# Output of a DFT surrogate for known or invented materials (not calculations)

| Compound | Symmetry | Case | Method | Remark | (+/0) donor level above the valence band [eV] |
|---|---|---|---|---|---|
| SrCuScSe2S | Cmcm | Sr-site Mn | ML-r2SCAN with HSE06 band edges | further charges may be stable | 0.0 |
| MgGa2C2 | Cmce | C-site N | ML-r2SCAN with HSE06 band edges | further charges may be stable | 1.8 |
| BiB3S4 | Cc | B-site C | ML-r2SCAN+rVV10 with HSE06 band edges | further charges may be stable | 1.0 |
| Ga3BiO6 | P-1 | interstitial Ga | ML-r2SCAN with HSE06 band edges | further charges may be stable | 3.5 |
| beta-Mg2V2O7 | - | O-site F | ML-r2SCAN with HSE06 band edges | further charges may be stable | 2.7 |
| MoOS | P-6m2 | S-on-Mo antisite | ML-r2SCAN+rVV10 with HSE06 band edges | further charges may be stable | 0.4 |
| Li8As2Te | Immm | Te vacancy | ML-r2SCAN with HSE06 band edges | further charges may be stable | 1.1 |
| HfTi2SnO8 | P2_1 | Mg interstitial | ML-r2SCAN with HSE06 band edges | further charges may be stable | 3.8 |
| YSiBO5 | P2_1/c | O-site N | ML-HSE06 hybrid DFT | further charges may be stable | 1.2 |
| K2NbF7 | P2_1/c | F vacancy | ML-DD-RSH-CAM | further charges may be stable | 7.8 |
| La3BiS6 | R-3 | interstitial Bi | ML-HSE06 hybrid DFT | further charges may be stable | 2.1 |
| CaMn2As2 | R3m | As-site Se | ML-HSE06 hybrid DFT | further charges may be stable | 1.1 |